Learned estimates of DFT results for materials that may not exist

We ran ML-r2SCAN on glassy Si₀.₆₄La₀.₂₈Y₀.₀₈O₁.₀₈₇N₀.₄₈₈ (remark: a learned potential made the glass) and found that its predicted E_g (with band tails) is 3.38 eV. When As_Se in AgRbSe₄ [P2₁2₁2₁, orthorhombic] is calculated with ML-HSE06 (remark: further charges may be stable), the (-1/0) thermodynamic transition level above the valence band edge is 1.07 eV. When Bi₂PbK₇B₁₅O₃₀ [R32, rhombohedral] (temperature: 300) is calculated with ML-r2SCAN, the direction-averaged phonon thermal conductivity of the isotopically pure crystal at 300 K from the Boltzmann transport equation with r2SCAN is 0.76 W m-1 K-1. We ran ML-r2SCAN on Nb₇Sn₄Ge₃Ir₆Rh [Pm, monoclinic] and found that its shear modulus G is 76 GPa.